Output of a DFT surrogate.

We ran ML-r2SCAN+U shifted to the HSE06 gap on Zr3FeO7 (space group P21) and found that its n(589 nm) is 2.17.
When GeSeS (space group P-6m2) is calculated with ML-r2SCAN+rVV10 shifted to the HSE06 gap, the n(589 nm) is 2.83.